Properties predicted by machine learning for real and hypothetical materials

We ran an ML model of the study of adsorption in HSE06+D4 (starting from r2SCAN's structures) on the (121) surface of FeScO<sub>3</sub> (Pnma) and found that its ΔE<sub>ads</sub> of F (HSE06-D4) is 0.11 eV.
When the (130) surface of Ca<sub>3</sub>Ni<sub>2</sub>Sn<sub>3</sub> (I4) is calculated with an ML model of the study of adsorption in HSE06+D4 (starting from r2SCAN's structures), the ΔE<sub>ads</sub> of H (HSE06-D4) is -0.68 eV.
We ran ML-RPBE on the (301) surface of BaSi2-type BaGe<sub>2</sub> and found that its E<sub>ads</sub> of CO (RPBE) is -0.16 eV.
We ran an ML model of the study of adsorption in HSE06 (starting from r2SCAN's structures) on the (001) surface of Cs<sub>5</sub>Cd<sub>2</sub>HgTe<sub>6</sub> (P2/m) and found that its H adsorption energy (HSE06) is 0.01 eV.
We ran ML-RPBE on the (01-15) surface of Sc<sub>4</sub>Au<sub>3</sub>Al (R-3m) and found that its DFT-RPBE adsorption energy E<sub>ads</sub> of O is -2.52 eV.
We ran an ML model of the study of adsorption in HSE06 (starting from r2SCAN+rVV10's structures) on the (0001) surface of MgScS<sub>2</sub> (R-3m) and found that its S adsorption energy (HSE06) is -1.61 eV.
We ran an ML model of the study of adsorption in HSE06 (starting from r2SCAN's structures) on the (01-12) surface of Y<sub>16</sub>AlGeP<sub>6</sub>C<sub>2</sub>Se<sub>8</sub> (R-3m) and found that its CO adsorption energy (HSE06) is -1.36 eV.
When the (0001) surface of AlV<sub>2</sub>Au (P3) is calculated with an ML model of the study of adsorption in HSE06+D4 (starting from r2SCAN's structures), the OH adsorption energy (HSE06+D4) is -0.85 eV.
We ran an ML model of the study of adsorption in HSE06 (starting from r2SCAN's structures) on the (111) surface of Ba2CaO3 (Fddd) and found that its H<sub>2</sub>O adsorption energy (HSE06) is -0.78 eV.
We ran ML-BEEF-vdW, on RPBE's structures on the (11-20) surface of CeNiIn (P-62m) and found that its E<sub>ads</sub>(N) from BEEF-vdW is -1.57 eV.
When the (001) surface of LaHf<sub>2</sub>Al<sub>3</sub>Ru<sub>2</sub> (Immm) is calculated with an ML model of the study of adsorption in HSE06 (starting from r2SCAN's structures), the H adsorption energy (HSE06) is -0.71 eV.
When the (100) surface of AcV<sub>12</sub>Fe<sub>3</sub>W<sub>9</sub> (Amm2) is calculated with ML-r2SCAN, the r2SCAN-calculated adsorption energy E<sub>ads</sub> for H<sub>2</sub>O is -0.89 eV.
When the (221) surface of Nb<sub>6</sub>FeIr (Pm-3) is calculated with ML-RPBE, the DFT-RPBE adsorption energy E<sub>ads</sub> of H is -0.84 eV.
When the (001) surface of Nb6Ga6Co2GeC3 (P1) is calculated with ML-RPBE, the DFT-RPBE adsorption energy E<sub>ads</sub> of O is -0.13 eV.
We ran ML-RPBE on the (102) surface of Ti<sub>3</sub>P (Pnma) and found that its DFT-RPBE adsorption energy E<sub>ads</sub> of H is -1.19 eV.
We ran ML-RPBE on the (0001) surface of Zr<sub>8</sub>Ti<sub>3</sub>V<sub>8</sub>Co<sub>14</sub>Ni<sub>7</sub> (R-3m) and found that its DFT-RPBE adsorption energy E<sub>ads</sub> of O is -2.03 eV.
When the (11-23) surface of Tc<sub>2</sub>N (P6<sub>3</sub>/mmc) is calculated with an ML model of the study of adsorption in HSE06+D4 (starting from r2SCAN's structures), the CO adsorption energy (HSE06+D4) is -2.42 eV.
When the (102) surface of Cu<sub>2</sub>InAlTe<sub>4</sub> (I-42m) is calculated with ML-RPBE, the DFT-RPBE adsorption energy E<sub>ads</sub> of H is -0.06 eV.
When the (100) surface of Ni<sub>2</sub>GaSi<sub>3</sub> (Pn-3m) is calculated with an ML model of the study of adsorption in HSE06 (starting from r2SCAN's structures), the O adsorption energy (HSE06) is -0.34 eV.
We ran an ML model of the study of adsorption in HSE06+D4 (starting from r2SCAN+rVV10's structures) on the (013) surface of Mg<sub>8</sub>Pt<sub>2</sub>Ge (Immm) and found that its CO adsorption energy (HSE06+D4) is -0.91 eV.
When the (011) surface of SrGa<sub>2</sub>Te<sub>2</sub>Se<sub>2</sub> (Cccm) is calculated with ML-r2SCAN, the r²SCAN adsorption energy of O is 0.96 eV.
We ran ML-RPBE on the (02-21) surface of Cs<sub>4</sub>K<sub>2</sub>Se<sub>15</sub> (R3m) and found that its DFT-RPBE adsorption energy E<sub>ads</sub> of S is 0.38 eV.
When the (20-3) surface of La<sub>3</sub>Ga<sub>4</sub>Si<sub>2</sub> (C2/m) is calculated with ML-RPBE, the DFT-RPBE adsorption energy E<sub>ads</sub> of H is -0.28 eV.
When the (103) surface of V<sub>3</sub>Re<sub>2</sub>Ni<sub>3</sub>Ir<sub>3</sub>Ru (I4/mmm) is calculated with ML-BEEF-vdW, on RPBE's structures, the E<sub>ads</sub>(N) from BEEF-vdW is -1.53 eV.